Formula  Functional  Remark  Refractive index n at λ = 633 nm
In28.1Ti9.9O62 glass  ML-r2SCAN with HSE06's shift  a learned potential made the glass; this method failed a lab check  2.163
glassy ScZr (atomic ratio Sc:Zr = 93:7, density 2.249 g/cm³)  ML-r2SCAN with HSE06's shift  a learned potential made the glass; this method failed a lab check  2.390
W19.1Ti5.1Hf2.7O73 glass  ML-r2SCAN with HSE06's shift  a learned potential made the glass; this method failed a lab check  1.955
amorphous Ta72La18Y10 oxide  ML-r2SCAN with HSE06's shift  a learned potential made the glass; this method failed a lab check  2.077
amorphous Sr85Ti15 oxide  ML-r2SCAN with HSE06's shift  a learned potential made the glass; this method failed a lab check  1.881
Mg22.7La21.8O55.5 glass  ML-r2SCAN with HSE06's shift  a learned potential made the glass; this method failed a lab check  1.958
In21.7Zn9.6Sn8.8O59.8 glass  ML-r2SCAN with HSE06's shift  a learned potential made the glass; this method failed a lab check  2.124
Zr16.5Si11.5Ba7.9O64 glass  ML-r2SCAN with HSE06's shift  a learned potential made the glass; this method failed a lab check  1.858
amorphous Zr39Si30Ti24Hf7 oxide  ML-r2SCAN with HSE06's shift  a learned potential made the glass; this method failed a lab check  2.003
Si20.1Y11.4Al6.4O52.8N9.3 glass  ML-r2SCAN with HSE06's shift  a learned potential made the glass; this method failed a lab check  1.763
Ta17.1La11Hf4.2O67.7 glass  ML-r2SCAN with HSE06's shift  a learned potential made the glass; this method failed a lab check  2.076
Ti26.2P6.1O67.7 glass  ML-r2SCAN with HSE06's shift  a learned potential made the glass; this method failed a lab check  2.196
Hf20.4Pb11.5Si5.2O62.8 glass  ML-r2SCAN with HSE06's shift  a learned potential made the glass; this method failed a lab check  2.094
Zn11.3In10.9Ga9.3Sn8.9O59.5 glass  ML-r2SCAN with HSE06's shift  a learned potential made the glass; this method failed a lab check  2.049
Si22Ca17.8Ba7O22.4N30.9 glass  ML-r2SCAN with HSE06's shift  a learned potential made the glass; this method failed a lab check  1.954
SiC:H glass (43 at.% Si, 42 at.% C and 15 at.% H, density 2.221 g/cm³)  ML-r2SCAN with HSE06's shift  a learned potential made the glass; this method failed a lab check  2.498